Neural-network predictions for known or invented materials (not calculations).

Formula & Symmetry & Case & Method & Remark & Result \\
\hline
Na3Sc2NpS6 & C2/m & V on Na's site, in the growth that favours it most & ML-r²SCAN with HSE06 band edges & further charges may be stable & ΔH$_{f}$ (E$_{F}$ = E$_{VBM}$ + E$_{g}$/2) 0.5 eV \\
triclinic Ag$_{6}$Sb$_{4}$S$_{9}$ & P1, no. 1 & silver-site vacancy, in the growth that favours it most & ML-r²SCAN with HSE06 band edges & further charges may be stable & ΔH$_{f}$ (E$_{F}$ = E$_{VBM}$ + E$_{g}$/2) -0.1 eV \\
AcBr3 & P63/m & Mg on Ac's site, in the growth that favours it most & ML-r²SCAN+rVV10 with HSE06 band edges & further charges may be stable & ΔH$_{f}$ (E$_{F}$ = E$_{VBM}$ + E$_{g}$/2) 1.2 eV \\
MgHgTe2 & R3m & Hg vacancy, in the growth that favours it most & ML-r²SCAN+rVV10 with HSE06 band edges & further charges may be stable & ΔH$_{f}$ (E$_{F}$ = E$_{VBM}$ + E$_{g}$/2) 1.4 eV \\
orthorhombic BaTi$_{4}$O$_{9}$ & Pmmn, no. 59 & fluorine substituting for oxygen, in the growth that favours it most & ML-r²SCAN with HSE06 band edges & further charges may be stable & ΔH$_{f}$ (E$_{F}$ = E$_{VBM}$ + E$_{g}$/2) -1.1 eV \\
RuP4 & P-1 & C on P's site, in the growth that favours it most & ML-r²SCAN with HSE06 band edges & further charges may be stable & ΔH$_{f}$ (E$_{F}$ = E$_{VBM}$ + E$_{g}$/2) 2.0 eV \\
rhombohedral ordered Mg$_{0.5}$Cd$_{0.5}$Te & R3m, no. 160 & fluorine substituting for tellurium, in the growth that favours it most & ML-r²SCAN+rVV10 with HSE06 band edges & further charges may be stable & ΔH$_{f}$ (E$_{F}$ = E$_{VBM}$ + E$_{g}$/2) 1.7 eV \\
cubic Ca$_{3}$Sc$_{2}$Si$_{3}$O$_{12}$ & Ia$\bar{3}$d, no. 230 & magnesium substituting for scandium, in the growth that favours it most & ML-r²SCAN with HSE06 band edges & further charges may be stable & ΔH$_{f}$ (E$_{F}$ = E$_{VBM}$ + E$_{g}$/2) -0.5 eV \\
monoclinic CuGaTeS & Cc, no. 9 & tellurium-on-sulfur antisite defect, in the growth that favours it most & ML-r²SCAN+rVV10 with HSE06 band edges & further charges may be stable & ΔH$_{f}$ (E$_{F}$ = E$_{VBM}$ + E$_{g}$/2) 0.0 eV \\
monoclinic Sr$_{3}$V$_{2}$O$_{6}$ & C2, no. 5 & chlorine substituting for oxygen, in the growth that favours it most & ML-r²SCAN with HSE06 band edges & further charges may be stable & ΔH$_{f}$ (E$_{F}$ = E$_{VBM}$ + E$_{g}$/2) 1.8 eV \\
monoclinic Li$_{2}$Al$_{3}$PoAsS$_{6}$ & P2/c, no. 13 & sulfur-site vacancy, in the growth that favours it most & ML-r²SCAN+rVV10 with HSE06 band edges & further charges may be stable & ΔH$_{f}$ (E$_{F}$ = E$_{VBM}$ + E$_{g}$/2) 1.5 eV \\
monoclinic LiAgSe$_{2}$ & P2$_{1}$/c, no. 14 & zinc substituting for silver, in the growth that favours it most & ML-r²SCAN with HSE06 band edges & further charges may be stable & ΔH$_{f}$ (E$_{F}$ = E$_{VBM}$ + E$_{g}$/2) 0.7 eV \\
LaNbO4 & I41/a & Ba on La's site, in the growth that favours it most & ML-r²SCAN with HSE06 band edges & further charges may be stable & ΔH$_{f}$ (E$_{F}$ = E$_{VBM}$ + E$_{g}$/2) 0.2 eV \\
orthorhombic Dy$_{2}$Se$_{2}$S & Immm, no. 71 & hydrogen in an interstitial position & an ML model of the study of a defect (r²SCAN+rVV10, against HSE06's band edges) & further charges may be stable & formation energy of the defect with the Fermi level at mid-gap, under growth conditions that favour it 1.2 eV \\
orthorhombic GeS$_{2}$ & Fdd2, no. 43 & aluminum substituting for germanium, in the growth that favours it most & ML-r²SCAN+rVV10 with HSE06 band edges & further charges may be stable & ΔH$_{f}$ (E$_{F}$ = E$_{VBM}$ + E$_{g}$/2) 0.3 eV \\
tetragonal ordered Mg$_{0.5}$Cd$_{0.5}$SnAs$_{2}$ & I$\bar{4}$, no. 82 & carbon substituting for arsenic, in the growth that favours it most & ML-r²SCAN+rVV10 with HSE06 band edges & further charges may be stable & ΔH$_{f}$ (E$_{F}$ = E$_{VBM}$ + E$_{g}$/2) 2.9 eV \\